## Ga4P3As (space group P-43m)
ML-r2SCAN+rVV10 results
hole mass: 0.40 m_e